# Approximate values from a learned model for real and hypothetical materials

Task: estimate the ML-r²SCAN+rVV10 and PBEsol+U result for Hg4MnTe5 [I-4].
Answer: electronic part of the relative permittivity (εel) 14.2